{"compound": "CuSn8Y4", "space_group": "I4/mmm", "method": "ML-r²SCAN", "mean interband ε2 from 800 to 2500 nm": 46.4}
{"compound": "Al3Cl12Hg2MgTl", "space_group": "P-1", "method": "ML-r2SCAN+rVV10", "predicted least direct gap slope with log volume [eV]": 0.93}